Cs3BiF6 [P-1, No. 2] was studied in ML-r²SCAN+rVV10, where its cohesive energy equals 3.88 eV/atom.
Eu2Ir3Sn5 [Ibam, No. 72] was studied in ML-DFT-r2SCAN, where its cohesive energy equals 4.80 eV/atom.
V17Mn3Si12 [Amm2, No. 38] was studied in ML-DFT-r2SCAN, where its cohesive energy equals 5.15 eV/atom.
Sc2MnFe2Ir3C2 [I4_1md, No. 109] was studied in ML-DFT-r2SCAN, where its cohesive energy equals 6.14 eV/atom.
Within ML-DFT-r2SCAN, Mo4Nb [P4/nmm, No. 129] is found to have a cohesive energy of 5.92 eV/atom.
Within ML-DFT-r2SCAN, LiZr8CoAl8Pb8 [P-42m, No. 111] is found to have a cohesive energy of 4.25 eV/atom.
CrBe7Sn8Sb16 [I-4, No. 82] was studied in ML-DFT-r2SCAN, where its cohesive energy equals 3.05 eV/atom.
CsBeB3O6 [Pna21] was studied in ML-DFT-r2SCAN, where its cohesive energy equals 6.31 eV/atom.
Within ML-DFT-r2SCAN, Sr7La15Cd7Se29 [P2/m, No. 10] is found to have a cohesive energy of 4.57 eV/atom.
Within ML-r²SCAN+rVV10, BaV2O6 [Ccce, No. 68] is found to have a cohesive energy of 6.07 eV/atom.
Within ML-DFT-r2SCAN, Mg4SnPd2 [R-3m, No. 166] is found to have a cohesive energy of 3.07 eV/atom.
ZnAl2PbSe6 [C2, No. 5] was studied in ML-r²SCAN+rVV10, where its cohesive energy equals 3.58 eV/atom.
Within ML-r²SCAN+rVV10, LaTa2O6 [C2/m, No. 12] is found to have a cohesive energy of 7.49 eV/atom.
Within ML-r²SCAN+rVV10, Y4Ge3S [Pm-3m, No. 221] is found to have a cohesive energy of 5.40 eV/atom.
V2AlOs [Fm-3m, No. 225] was studied in ML-DFT-r2SCAN, where its cohesive energy equals 5.66 eV/atom.
MoTaC [Pnma, No. 62] was studied in ML-DFT-r2SCAN, where its cohesive energy equals 7.45 eV/atom.
Within ML-DFT-r2SCAN, Sc5Ti5Ga5Ru [P-4, No. 81] is found to have a cohesive energy of 4.52 eV/atom.
TiWRe [P4mm] was studied in ML-DFT-r2SCAN, where its cohesive energy equals 7.09 eV/atom.
Within ML-r²SCAN+rVV10, Rb2K3NaBr6 [Cm, No. 8] is found to have a cohesive energy of 3.12 eV/atom.
VNbFeNi [R3m, No. 160] was studied in ML-DFT-r2SCAN, where its cohesive energy equals 5.14 eV/atom.
Within ML-DFT-r2SCAN, ZrGa6Al [Cmmm] is found to have a cohesive energy of 3.46 eV/atom.
Within ML-DFT-r2SCAN, Na2AlWO5F [Imma, No. 74] is found to have a cohesive energy of 5.59 eV/atom.
Within ML-DFT-r2SCAN, Al8FeCo4Ge2Ir3 [Pmmm, No. 47] is found to have a cohesive energy of 5.03 eV/atom.
BaIn2Al4Se8 [P422] was studied in ML-r²SCAN+rVV10, where its cohesive energy equals 4.07 eV/atom.
Within ML-DFT-r2SCAN, CrLaAsTe [Pmc2_1, No. 26] is found to have a cohesive energy of 4.28 eV/atom.
Within ML-r²SCAN+rVV10, ordered Sr2Sb0.5As0.5 [P4/mmm, No. 123] is found to have a cohesive energy of 3.31 eV/atom.
LiPtInO4 [Imma, No. 74] was studied in ML-DFT-r2SCAN, where its cohesive energy equals 4.40 eV/atom.
Within ML-r²SCAN+rVV10, BNi2O5 [Pmc2_1, No. 26] is found to have a cohesive energy of 5.32 eV/atom.
SrLaSi2 [Amm2] was studied in ML-DFT-r2SCAN, where its cohesive energy equals 4.41 eV/atom.
Ca23Ge4PO32 [P1, No. 1] was studied in ML-DFT-r2SCAN, where its cohesive energy equals 5.57 eV/atom.
Within ML-r²SCAN+rVV10, ZnSbBi2 [R-3m, No. 166] is found to have a cohesive energy of 2.31 eV/atom.
Within ML-DFT-r2SCAN, Bi2Pt3Ga4Si2 [Cmmm] is found to have a cohesive energy of 4.25 eV/atom.